According to ML-r2SCAN meta-GGA, trigonal Co4MoIr2Pt (P-3m1) has an atomic volume of 12.9 Å3/atom.